Within ML-r2SCAN+rVV10, As4GaSc3 in No. 62 is found to have an estimated bandgap energy of 0.00 eV.